{"compound": "amorphous silicon yttrium aluminum oxynitride (Y/(Si+Y+Al) = 0.15, Al/(Si+Y+Al) = 0.04, N/(N+O) = 0.72)", "method": "ML-r2SCAN with HSE06's shift", "remark": "a learned potential made the glass; this method failed a lab check", "predicted E_Tauc [eV]": 4.48}
{"compound": "a-Al₀.₆₃Mg₀.₃Nb₀.₀₇O₁.₄₂", "method": "ML-r2SCAN with HSE06's shift", "remark": "a learned potential made the glass; this method failed a lab check", "predicted E_Tauc [eV]": 4.74}
{"compound": "amorphous Zr57Fe43 oxide", "method": "ML-r2SCAN with HSE06's shift", "remark": "a learned potential made the glass; this method failed a lab check", "predicted E_Tauc [eV]": 4.24}
{"compound": "amorphous aluminum strontium zirconium silicon oxynitride (Sr/(Al+Sr+Zr+Si) = 0.27, Zr/(Al+Sr+Zr+Si) = 0.24, Si/(Al+Sr+Zr+Si) = 0.18, N/(N+O) = 0.44)", "method": "ML-r2SCAN with HSE06's shift", "remark": "a learned potential made the glass; this method failed a lab check", "predicted E_Tauc [eV]": 3.71}